# Estimates from a network trained on simulations for known or invented materials

Crystal & Space group & Functional & Remark & Result \\
\hline
a-Sn$_{0.8}$Al$_{0.2}$O$_{1.9}$/GaN heterojunction & - & ML-r²SCAN with hybrid band edges & a learned potential made the glass; this method failed a lab check & electron barrier -0.8 eV \\
(411) cubic CdRa$_{3}$Si$_{4}$O$_{12}$ surface & Im$\bar{3}$m & ML-r2SCAN & - & surface energy 0.7 J/m² \\